Q: What does ML-r2SCAN give for YCuGa₄ (space group Pnma)?
A: The interband ε2 (1.5 eV) is 42.7.

Task: estimate the ML-r2SCAN result for Hf₂MnPt₂ (space group P4/mbm).
Answer: interband ε2 (1.5 eV) 24.3

Q: What does ML-r2SCAN give for FeMoC2 (space group R3m)?
A: The interband ε2 (1.5 eV) is 25.9.

Q: What does ML-r2SCAN+rVV10 give for AgAu₂Te₄ (space group P2/m)?
A: The interband ε2 (1.5 eV) is 20.7.

Task: estimate the ML-r2SCAN result for Pd3Zn3Al (space group C2221).
Answer: interband ε2 (1.5 eV) 16.1

Q: What does ML-r2SCAN give for NbPt₃Si (space group C2/m)?
A: The interband ε2 (1.5 eV) is 30.3.

Q: What does ML-r2SCAN give for PrNiZn2 (space group P2/m)?
A: The interband ε2 (1.5 eV) is 23.8.

Task: estimate the ML-r2SCAN result for Ba₃B₄Ir₂Os₃Au (space group P2₁3).
Answer: interband ε2 (1.5 eV) 17.9

Q: What does ML-r2SCAN give for Y₃Al₃In₆Co₂Ir₄ (space group P2/m)?
A: The interband ε2 (1.5 eV) is 22.9.

Q: What does ML-r2SCAN+rVV10 give for KCuTe2 (space group P4/nmm)?
A: The interband ε2 (1.5 eV) is 2.05.

Q: What does ML-r2SCAN give for Y₂Zn₄GeAs₃ (space group P-4m2)?
A: The interband ε2 (1.5 eV) is 18.1.

Task: estimate the ML-r2SCAN+rVV10 result for Y₂SnSbAu (space group Amm2).
Answer: interband ε2 (1.5 eV) 20.1

Q: What does ML-r2SCAN give for Sr₂Au₃CSc₄ (space group P-4m2)?
A: The interband ε2 (1.5 eV) is 14.5.

Q: What does ML-r2SCAN give for Co4Ta (space group Immm)?
A: The interband ε2 (1.5 eV) is 31.1.

Q: What does ML-r2SCAN give for Zr₅Rh₂ (space group C2/m)?
A: The interband ε2 (1.5 eV) is 30.9.

Task: estimate the ML-r2SCAN result for YRhAuGe₂ (space group I-4m2).
Answer: interband ε2 (1.5 eV) 14.2

Q: What does ML-r2SCAN give for Al₂₆Zn₁₅Ni (space group R-3m)?
A: The interband ε2 (1.5 eV) is 52.8.

Task: estimate the ML-r2SCAN result for SrCu₄Zn₄ (space group I4/m).
Answer: interband ε2 (1.5 eV) 19.3

Q: What does ML-r2SCAN give for Ca₆Ag₂PPd₈ (space group I4/mmm)?
A: The interband ε2 (1.5 eV) is 16.7.

Q: What does ML-r2SCAN+rVV10 give for La₅AlS₆ (space group C2/m)?
A: The interband ε2 (1.5 eV) is 6.01.

Task: estimate the ML-r2SCAN result for Mn₆W₅Al (space group Immm).
Answer: interband ε2 (1.5 eV) 36.1

Task: estimate the ML-r2SCAN result for Cs2Na2Ca23 (space group Pm-3n).
Answer: interband ε2 (1.5 eV) 7.6

Q: What does ML-r2SCAN give for ZrNbIn₄ (space group F-43m)?
A: The interband ε2 (1.5 eV) is 24.5.

Q: What does ML-r2SCAN give for La₂Y₂ZnGeAu₄ (space group R3m)?
A: The interband ε2 (1.5 eV) is 23.9.

Task: estimate the ML-r2SCAN result for LaAl₄As₃ (space group P3m1).
Answer: interband ε2 (1.5 eV) 7.9

Task: estimate the ML-r2SCAN result for Au₂Pt₂O₇ (space group Fd-3m).
Answer: interband ε2 (1.5 eV) 6.3

Q: What does ML-r2SCAN give for NbRu₂ (space group Fd-3m)?
A: The interband ε2 (1.5 eV) is 54.0.

Q: What does ML-r2SCAN give for TiAgSi (space group P-62m)?
A: The interband ε2 (1.5 eV) is 24.8.

Q: What does ML-r2SCAN give for Nb₆Fe₁₆Ir₇ (space group Fm-3m)?
A: The interband ε2 (1.5 eV) is 36.8.

Task: estimate the ML-r2SCAN result for Ni₄PdAu₃ (space group Pm-3m).
Answer: interband ε2 (1.5 eV) 21.7

Task: estimate the ML-r2SCAN result for Ni5AlSi (space group P4/mmm).
Answer: interband ε2 (1.5 eV) 36.5

Q: What does ML-r2SCAN give for Sc₂Au₆In (space group C2/m)?
A: The interband ε2 (1.5 eV) is 24.8.